{"formula": "Sr2Co(LaO3)2", "sg": "C2/m", "xc": "ML-HSE06", "ε∞": 3.86}
{"formula": "W12Ge2Se11S11", "sg": "Cm", "xc": "ML-r2SCAN", "ion-clamped dielectric constant (r²SCAN)": 12.1}
{"formula": "MgZn3S4", "sg": "P-4m2", "xc": "ML-HSE06", "ε∞": 4.78}
{"formula": "PbPt2S6", "sg": "C2/m", "xc": "ML-r2SCAN and r2SCAN+rVV10", "ε∞": 11.3}
{"formula": "NaLi2BO3", "sg": "Pnma", "xc": "ML-r2SCAN", "ion-clamped dielectric constant (r²SCAN)": 2.42}
{"formula": "LiAlCl4", "sg": "P2_1/c", "xc": "ML-r2SCAN", "ε∞": 2.50}
{"formula": "SrFe7O7F9", "sg": "R-3", "xc": "ML-HSE06", "ε∞": 3.77}
{"formula": "Cd3Se2F2", "sg": "I2_13", "xc": "ML-r2SCAN and r2SCAN+rVV10", "ε∞": 5.26}